Predictions of a model fitted to DFT for known or invented materials (not simulated directly).

1. Li₂MgSiTe₄ [I4̄2m]: ML-r2SCAN and r2SCAN+rVV10 electronic permittivity 5.77
2. FrLiTcMoO₄ [Pnma]: ML-PBEsol+U electronic permittivity 6.25
3. Ba₁₄Sr₂Mg₇BeSb₁₆ [Cmc2₁]: ML-hybrid DFT (HSE06) electronic permittivity 8.6
4. Na₅Cu₃Ti₄O₁₂ [C2/m]: ML-r2SCANh electronic permittivity 4.41
5. Zn2SiS2 [R3m]: ML-hybrid DFT (HSE06) electronic permittivity 6.44
6. Sr2Mn3O8 [C2/m]: ML-HSE06, on the structure from r2SCAN+U electronic permittivity in HSE06 4.81
7. Zr₃P₄ [I4̄3d]: ML-DFT (r2SCAN) electronic permittivity by r2SCAN 24.7
8. Tl₃Cr₂BiO₁₂ [C2/m]: ML-hybrid DFT (HSE06) electronic permittivity 4.91
9. Mn₂InMo₃Te₈ [R3̄m]: ML-HSE06, on the structure from r2SCAN electronic permittivity 11.8
10. ordered Ba₀.₂₅Sr₀.₇₅Te [Pm3̄m]: ML-hybrid DFT (HSE06) electronic permittivity 5.33
11. AgFe₃S₅ [C2]: ML-r2SCAN and r2SCAN+rVV10 electronic permittivity 10.0
12. Al₂Si₇C₇N₂ [Pmn2₁]: ML-DFT (r2SCAN) electronic permittivity by r2SCAN 6.11
13. TaCdCuMoO6 [P21212]: ML-r2SCAN+U and HSE06 electronic permittivity 5.46
14. Ba₂FeTaO₆ [Fm3̄m]: ML-hybrid DFT (HSE06) electronic permittivity 4.88
15. Gd₃In₅O₁₂ [Ia3̄d]: ML-DFT (r2SCAN) electronic permittivity by r2SCAN 4.28
16. Sr₃Sm₂O₆ [I4/mmm]: ML-hybrid DFT (HSE06) electronic permittivity 3.46
17. Li₂DyCl₅ [Pnma]: ML-hybrid DFT (HSE06) electronic permittivity 3.06
18. Tl₁₂Pb₅Se₉S₆ [P4̄m2]: ML-hybrid DFT (HSE06) electronic permittivity 11.7
19. Ba₂CdAs₂ [Ibam]: ML-DFT (r2SCAN) electronic permittivity by r2SCAN 9.0
20. Zn3Be3Se4S2 [I-42d]: ML-r2SCANh electronic permittivity 5.52
21. Mg₃BeSe₄ [Pmn2₁]: ML-DFT (r2SCAN) electronic permittivity by r2SCAN 4.56
22. FrHoSe2 [R-3m]: ML-hybrid DFT (HSE06) electronic permittivity 5.10
23. Gd₂(S₃H₂O₆)₃·6H₂O [R32]: ML-hybrid DFT (HSE06) electronic permittivity 2.48
24. Ba₂TaO₅ [P1]: ML-r2SCANh electronic permittivity 3.41